Learned estimates of DFT results for materials that may not exist.

With ML-r2SCAN meta-GGA, we obtain for Rh3Au on amorphous ZrO2 (remark: a learned potential made the glass; this method failed a lab check) a metal gate effective work function of 4.81 eV.